ML estimates for known or invented materials (not simulated directly):

ML-r2SCAN+rVV10 gives Zn2TeSe [P-4m2] a mean linear CTE at room temperature of 7.9 ppm/°C.

ML-r²SCAN predicts that CrAuAl2 [Cmmm] has a mean linear CTE at room temperature of 14.3 ppm/°C.

ML-r2SCAN, quasi-harmonic to first order gives La3Zn6Al2 [Im-3m] a direction-averaged linear expansion coefficient α_L(300 K) computed with the r2SCAN functional of 16.6 ppm/°C.

ML-r²SCAN predicts that Hf3GeO8 [P-43m] has a mean linear CTE at room temperature of 6.1 ppm/°C.

ML-r2SCAN+U gives Ba3MgP2O9 [P-3m1] a mean linear CTE at room temperature of 13.5 ppm/°C.

ML-r2SCAN+rVV10, quasi-harmonic to first order predicts that Ge₂Bi₆P₉Pb₃ [C2, monoclinic] has a direction-averaged linear expansion coefficient α_L(300 K) computed with the r2SCAN functional of 12.0 ppm/°C.

ML-r2SCAN, quasi-harmonic to first order predicts that Dy₅Al₄ [P6₃/mcm, hexagonal] has a direction-averaged linear expansion coefficient α_L(300 K) computed with the r2SCAN functional of 12.6 ppm/°C.

ML-r2SCAN, quasi-harmonic to first order gives Zr₄Al₂₈Cu₂₄Ni₇Pt [P4/mmm, tetragonal] a direction-averaged linear expansion coefficient α_L(300 K) computed with the r2SCAN functional of 12.4 ppm/°C.

ML-r2SCAN, quasi-harmonic to first order gives Sr₃La₃In₄Rh₄ [Cmme, orthorhombic] a direction-averaged linear expansion coefficient α_L(300 K) computed with the r2SCAN functional of 13.7 ppm/°C.

ML-r²SCAN gives Zr6Co16Ge7 [Fm-3m] a mean linear CTE at room temperature of 9.6 ppm/°C.

ML-r2SCAN, quasi-harmonic to first order gives AcZr₅NbCoO₁₅ [P2₁/m, monoclinic] a direction-averaged linear expansion coefficient α_L(300 K) computed with the r2SCAN functional of 7.9 ppm/°C.

ML-r²SCAN predicts that MgV₃O₈ [C2/c, monoclinic] has a mean linear CTE at room temperature of 5.0 ppm/°C.